Estimated by a model fitted to DFT

When Hf(10-11) (P6_3/mmc)/YCo5(10-10) (P6/mmm) is calculated with ML-r2SCAN+rVV10, the work of separation is 5.01 J/m².
When LaP(100) (Fm-3m)/KCl(100) (Fm-3m) is calculated with ML-r2SCAN+rVV10, the work of separation is 0.62 J/m².
We ran ML-r2SCAN+rVV10 on Hf3AlN(010) (Cmcm)/RbCl(110) (Fm-3m) (remark: this method failed a lab check: work of separation) and found that its work of separation is 0.77 J/m².
When Co2AlSi2(11-20) (P-3m1)/Ru7B3(11-20) (P6_3mc) is calculated with ML-r2SCAN+rVV10, the work of separation is 4.55 J/m².